Estimated by a model fitted to DFT

Q: What does ML-estimated HSE06 give for a pair made of vanadium in an interstitial position and F in an interstitial position in m-zirconium(IV) oxide?
A: The E_b for Fᵢ′ + vanadiumᵢ• ⇌ (Fᵢ-vanadiumᵢ)× (positive means attraction) is 0.54 eV.

Q: What does ML-predicted HSE06 give for Li on Al's site next to Mn on Al's site in wurtzite AlN (P63mc) (remark: shallow levels aren't counted)?
A: The E_CBM - E(−1/−2) is 3.18 eV.

Q: What does estimated HSE06 give for the H-Na pair (Hᵢ–Na_Si) in alpha-quartz silicon(IV) oxide (remark: shallow levels aren't counted)?
A: The E(+2/+1) - E_VBM is 0.33 eV.

Task: estimate the ML-estimated HSE06 result for the W-In pair (W_In–In_O) in bixbyite diindium trioxide.
Answer: E_b for In_O′ + W_In••• ⇌ (In_O-W_In)•• (positive means attraction) 2.51 eV

Task: estimate the surrogate HSE06 result for Mn on Hf's site next to interstitial vanadium (V, which isn't a vacancy) in monoclinic HfO2 (P21/c) (remark: shallow levels aren't counted).
Answer: E(−1/−2) - E_VBM 4.47 eV

Task: estimate the surrogate HSE06 result for the Cl-Au pair (Clᵢ–Au_Si) in diamond cubic elemental silicon.
Answer: E_b for Au_Si′ + Clᵢ• ⇌ (Au_Si-Clᵢ)× (positive means attraction) 1.25 eV

Q: What does ML-predicted HSE06 give for the vacancy-Be pair (v_Al–Be_Al) in sapphire (aluminum(III) oxide)?
A: The E_b for Be_Al× + v_Al• ⇌ (Be_Al-v_Al)• (positive means attraction) is 1.05 eV.

Q: What does ML-predicted HSE06 give for the La-Fe pair (La_Ga–Fe_Ga) in monoclinic gallium sesquioxide (remark: shallow levels aren't counted)?
A: The acceptor ionization energy (0/−1) is 3.73 eV.